Approximate values from a learned model for real and hypothetical materials (not simulated directly):

[ML-DFT (r2SCAN)] monoclinic Ba2CaN3F21 (P2_1/m, No. 11), at 300 kelvin: lattice thermal conductivity = 0.66 W/(m K)
[ML-DFT (r2SCAN)] Ba4SnGe (Pbcn), at 300 K: lattice thermal conductivity = 0.69 W/(m K)
[ML-r2SCAN+rVV10] orthorhombic Sr2BeHfS5 (Cmc2_1, No. 36), at 300 kelvin: lattice thermal conductivity = 2.06 W/(m K)
[ML-r2SCAN+rVV10] cubic MnTe (manganese monotelluride) (Fm-3m, No. 225), at 300 kelvin: lattice thermal conductivity = 3.02 W/(m K)
[ML-r2SCAN+U] triclinic Ca3Mg2Fe(CO3)6 (P-1, No. 2), at 300 kelvin: lattice thermal conductivity = 4.3 W/(m K)
[ML-DFT (r2SCAN)] Ca5GeP2 (P63/mmc), at 300 K: lattice thermal conductivity = 1.99 W/(m K)
[ML-r2SCAN+rVV10] trigonal Zn2In2Te5 (P-3m1, No. 164), at 300 kelvin: lattice thermal conductivity = 1.43 W/(m K)
[ML-r2SCAN+rVV10] BiW2Te2Se4 (Pc), at 300 K: lattice thermal conductivity = 6.2 W/(m K)
[ML-DFT (r2SCAN)] tetragonal AgGaS2 (AGS) (P-4m2, No. 115), at 300 kelvin: lattice thermal conductivity = 2.12 W/(m K)
[ML-DFT (r2SCAN)] Na3Tm4Sc3S12 (F-43m), at 300 K: lattice thermal conductivity = 2.91 W/(m K)
[ML-DFT (r2SCAN)] BaCaAg2P2 (P-3m1), at 300 K: lattice thermal conductivity = 2.63 W/(m K)
[ML-DFT (r2SCAN)] tetragonal HfP2S6 (P4_2/m, No. 84), at 300 kelvin: lattice thermal conductivity = 2.18 W/(m K)
[ML-DFT (r2SCAN)] tetragonal Ca2GdTaO6 (I4/m, No. 87), at 300 kelvin: lattice thermal conductivity = 2.41 W/(m K)
[ML-DFT (r2SCAN)] cubic Sr2ThZrO6 (P2_13, No. 198), at 300 kelvin: lattice thermal conductivity = 2.06 W/(m K)
[ML-r2SCAN+U] Mg2CoO4 (P4122), at 300 K: lattice thermal conductivity = 22.9 W/(m K)
[ML-DFT (r2SCAN)] tetragonal ZnCrPoO6 (P4_2nm, No. 102), at 300 kelvin: lattice thermal conductivity = 5.1 W/(m K)
[ML-r2SCAN+rVV10] trigonal B2O3 (boric oxide) (P3_121, No. 152), at 300 kelvin: lattice thermal conductivity = 8.7 W/(m K)
[ML-DFT (r2SCAN)] orthorhombic MgGe2O5 (Ccc2, No. 37), at 300 kelvin: lattice thermal conductivity = 7.6 W/(m K)
[ML-DFT (r2SCAN)] rhombohedral Sr3SnS4 (R3m, No. 160), at 300 kelvin: lattice thermal conductivity = 2.18 W/(m K)
[ML-DFT (r2SCAN)] trigonal K14Cd2O9 (P-3, No. 147), at 300 kelvin: lattice thermal conductivity = 1.37 W/(m K)
[ML-r2SCAN+rVV10] Ca6Al2Ge3Sb9Te9 (Pnma), at 300 K: lattice thermal conductivity = 0.89 W/(m K)
[ML-r2SCAN+rVV10] monoclinic Pa2N3I (C2/m, No. 12), at 300 kelvin: lattice thermal conductivity = 5.9 W/(m K)
[ML-r2SCAN+rVV10] hexagonal Li3Sr3GaP4 (P6_3mc, No. 186), at 300 kelvin: lattice thermal conductivity = 2.35 W/(m K)
[ML-DFT (r2SCAN)] orthorhombic Al3O2(SeO3)2Cl (Pnma, No. 62), at 300 kelvin: lattice thermal conductivity = 5.2 W/(m K)